Estimates, from a fitted model

Input parameters for Y2Ta17S3: ML-estimated modulus of elasticity = 190 gigapascals
Input parameters for Zr2Pt: ML-estimated modulus of elasticity = 110 gigapascals